Estimated by a model fitted to DFT

{"compound": "silver (111)/zirconium (0001) stack", "method": "ML-estimated r2SCAN+rVV10", "interfacial work of separation [J m⁻²]": 2.88}
{"compound": "VRh3 (111)/platinum ditelluride (0001) stack", "method": "ML-estimated r2SCAN+rVV10", "interfacial work of separation [J m⁻²]": 2.1}
{"compound": "Ti2AlC (0001)/cubic strontium zirconate (100) stack", "method": "ML-estimated r2SCAN+rVV10", "remark": "this method failed a lab check: work of separation", "interfacial work of separation [J m⁻²]": 2.04}
{"compound": "niobium-germanium (100)/zirconium disilicide (010) stack", "method": "ML-estimated r2SCAN+rVV10", "interfacial work of separation [J m⁻²]": 4.52}